formula, functional, remark, ideal work of separation (W_sep) [J/m^2]
Zr-ended SrZrO3(101) (orthorhombic perovskite structure) with a Tl(0001) overlayer, ML-r2SCAN+rVV10, this method failed a lab check, 0.6
B-ended Ta2B(001) (CuAl2 structure) with a Ba(110) overlayer, ML-r2SCAN+rVV10, this method failed a lab check, 2.0